Neural-network predictions for known or invented materials (not first-principles results)

According to ML-r²SCAN, MgCu2SiTe2Se2 in Fmm2 has an isotopically pure average lattice thermal conductivity at 300 K (r2SCAN, BTE) of 4.8 W/(m K). At the ML-r2SCAN+U level, MnP2O6 in C2/c (at T = 300 K) shows an isotope-pure lattice thermal conductivity (LTC) of 2.18 W/(m K). According to ML-r2SCAN+U, MnO2H in Cc (at T = 300 K) has an isotope-pure lattice thermal conductivity (LTC) of 21.7 W/(m K). According to ML-r2SCAN+U, Mn7Ba3O10 in Cmcm (at T = 300 K) has an isotope-pure lattice thermal conductivity (LTC) of 2.81 W/(m K). At the ML-r²SCAN level, Mn2NiAg2S6 in C2/m (at T = 300 K) shows an isotope-pure lattice thermal conductivity (LTC) of 2.84 W/(m K). At the ML-r²SCAN level, Cr2K2O7 in C2/c (at T = 300 K) shows an isotope-pure lattice thermal conductivity (LTC) of 0.69 W/(m K). According to ML-r²SCAN, SrAlCuH2O4 in P-1 (at 300 K) has an isotope-pure lattice thermal conductivity (LTC) of 2.61 W/(m K). According to ML-r²SCAN, Ca2As8P2SeS11 in P21/c has an isotopically pure average lattice thermal conductivity at 300 K (r2SCAN, BTE) of 0.59 W/(m K).